{"formula": "KMo3Th3", "sg": "P63/m", "xc": "ML-r2SCAN+rVV10", "modulus of rigidity (G) [GPa]": 20}
{"formula": "amorphous indium zinc gallium oxide (In0.76Zn0.18Ga0.06O1.41)", "xc": "ML-r2SCAN+rVV10", "remark": "a learned potential made the glass", "ΔE_f [eV atom⁻¹]": -1.8}